Machine-learning estimates for known or invented materials (not simulated directly):

Calculations on Zn7InRe3Si6Ru3 (I4mm) with ML-r²SCAN, quasi-harmonic to first order yield a mean linear thermal expansion at 300 K by r2SCAN of 8.9 10⁻⁶/K.